Predictions of a model fitted to DFT for real and hypothetical materials:

Re3Sb on amorphous HfO2 was studied in ML-r2SCAN meta-GGA (remark: a learned potential made the glass; this method failed a lab check), where its effective workfunction Φ_eff equals 4.50 eV.

Within ML-r2SCAN meta-GGA, a (01-15)-oriented surface of SnZn15S16 [#166] is found to have a surface energy γ of 0.43 J m⁻².

The (001) surface of Dy3Sc2Fe5C5 [P42/mmc] was studied in ML-r2SCAN meta-GGA, where its surface energy γ equals 1.91 J m⁻².

amorphous WInSe (atomic ratio W:In:Se = 48:19:33) was studied in ML-r2SCAN meta-GGA (remark: a learned potential made the glass), where its zero-frequency dielectric constant equals 20.0.

Within ML-r2SCAN meta-GGA, amorphous SiO2/HfO2 with an oxide layer of 75% Ta and 25% Rb (remark: a learned potential made the glass; this method failed a lab check; the HfO2 is largely crystalline) is found to have a threshold voltage shift of -0.809 V.

LiGeSbSe3 [#156] was studied in ML-r2SCAN meta-GGA, where its electron effective mass equals 0.245 m_0.

a Hf3Al3C5(0001)/TiO2(110) (P4_2/mnm) stack, fit 2 was studied in ML-r2SCAN+rVV10 (remark: this method failed a lab check), where its ideal work of separation (W_sep) equals 2.28 J m⁻².

the In0.3125Ga0.6875As–Ge heterointerface on a (001) Si0.25Ge0.75 substrate was studied in ML-HSE06 with spin–orbit coupling (remark: this method failed a lab check), where its VBM of In0.3125Ga0.6875As relative to Ge equals -0.41 eV.